Values estimated by a neural network for real and hypothetical materials

ML-hybrid DFT (HSE06) run on MoSeS (R3m, No. 160), O dopant on a Se site (O_Se) (remark: further charges may be stable) finished: (+1/0) charge transition level above the VBM = 0.0 eV
ML-r2SCAN+rVV10 with HSE06 band edges run on Y3Au3Bi4 (I-43d), Sn on Bi's site (remark: further charges may be stable) finished: (+1/0) charge transition level above the VBM = 0.1 eV
ML-hybrid DFT (HSE06) run on Ca3ZnO4 (Pmmm, No. 47), O vacancy (V_O) (remark: further charges may be stable) finished: (+1/0) charge transition level above the VBM = 3.1 eV
ML-hybrid DFT (HSE06) run on LiAs3O8 (C2/c, No. 15), C dopant on an O site (C_O) (remark: further charges may be stable) finished: (+1/0) charge transition level above the VBM = 2.5 eV
ML-hybrid DFT (HSE06) run on GaAl3N4 (Cm, No. 8), Si dopant on a Ga site (Si_Ga) (remark: further charges may be stable) finished: (+1/0) charge transition level above the VBM = 4.9 eV
ML-r2SCAN with HSE06 band edges run on C4H5N3S (P-1, No. 2), S-on-N antisite (S_N) (remark: further charges may be stable) finished: (+1/0) charge transition level above the VBM = 1.9 eV
ML-r2SCAN with HSE06 band edges run on MgZnAs2 (P212121, No. 19), Mg-on-Zn antisite (Mg_Zn) (remark: further charges may be stable) finished: (+1/0) charge transition level above the VBM = 0.0 eV
ML-hybrid DFT (HSE06) run on MgGa2O4 (Fd-3m, No. 227), Mn dopant on a Mg site (Mn_Mg) (remark: further charges may be stable) finished: (+1/0) charge transition level above the VBM = 2.0 eV
ML-r2SCAN with HSE06 band edges run on CaHfS3 (Pnma, No. 62), Se dopant on a S site (Se_S) (remark: further charges may be stable) finished: (+1/0) charge transition level above the VBM = 0.2 eV
ML-r2SCAN with HSE06 band edges run on NaLiBe3O4 (P-1, No. 2), Mg dopant on a Li site (Mg_Li) (remark: further charges may be stable) finished: (+1/0) charge transition level above the VBM = 6.5 eV
ML-hybrid DFT (HSE06) run on ZrSnSi2O7 (C2, No. 5), Zr self-interstitial (Zr_i) (remark: further charges may be stable) finished: (+1/0) charge transition level above the VBM = 2.9 eV
ML-r2SCAN with HSE06 band edges run on WN2 (Fd-3m, No. 227), Li interstitial (Li_i) (remark: further charges may be stable) finished: (+1/0) charge transition level above the VBM = 1.4 eV
ML-r2SCAN with HSE06 band edges run on CdZnS2 (P-4m2), Mg on Zn's site (remark: further charges may be stable) finished: (+1/0) charge transition level above the VBM = 0.0 eV
ML-r2SCAN+rVV10 with HSE06 band edges run on In2GeTe4 (C2/m, No. 12), F dopant on a Te site (F_Te) (remark: further charges may be stable) finished: (+1/0) charge transition level above the VBM = 0.3 eV
ML-DD-RSH-CAM run on CdBe2S3 (Cc, No. 9), S vacancy (V_S) (remark: further charges may be stable) finished: (+1/0) charge transition level above the VBM = 2.1 eV
ML-DD-RSH-CAM run on LiSr4B3N6 (Im-3m, No. 229), N self-interstitial (N_i) (remark: further charges may be stable) finished: (+1/0) charge transition level above the VBM = 1.2 eV